Estimates, from a fitted model

ML-estimated formation energy [eV/atom]:
Tb<sub>2</sub>Nd: -0.06
Nb2GaCo: -0.35
Au<sub>3</sub>Hg: -0.01
Ba3Pb2Br6Cl8: -1.73
Li<sub>2</sub>CuTi<sub>2</sub>O<sub>6</sub>: -2.62
CdBeCl<sub>4</sub>: -1.52
Al<sub>4</sub>Ce<sub>5</sub> (P6<sub>3</sub>/mcm, #193): -0.43
Ge3Pb2: 0.12
MnCo<sub>7</sub>: -0.04
Ge<sub>4</sub>Bi<sub>2</sub>S<sub>7</sub>: -0.41
Cs₂NdAgCl₆ (cesium neodymium silver chloride): -2.18
EuBr<sub>3</sub> (R-3, #148): -2.01
ScLiF<sub>4</sub> (P-6, #174): -3.93
TePb<sub>2</sub>: -0.21
SbN: 0.20
FeBaTeBr<sub>3</sub>: -1.44
SiO: -2.12
AlBrO: -2.54
In<sub>2</sub>Os: 0.01
Mn<sub>0.15</sub>Ta<sub>0.85</sub>C<sub>0.996</sub>: -0.63
TmS<sub>2</sub>: -1.92
La<sub>3</sub>Sr<sub>2</sub>H<sub>2</sub>I<sub>11</sub>: -1.71
FeH<sub>3</sub>: 0.08
Ni<sub>8</sub>Au<sub>21</sub>: 0.03
AlEr<sub>2</sub>Sb<sub>3</sub>: -0.82
In0.24Ni4.76Te: -0.12
Ge<sub>0.7</sub>In<sub>0.3</sub>: 0.04
CdTa<sub>2</sub>: 0.06
Mg<sub>4</sub>Gd: -0.09
Co2IrGe: -0.18
Ni<sub>2</sub>TiGe (Fm-3m, #225): -0.57
Se<sub>2</sub>CuP: -0.16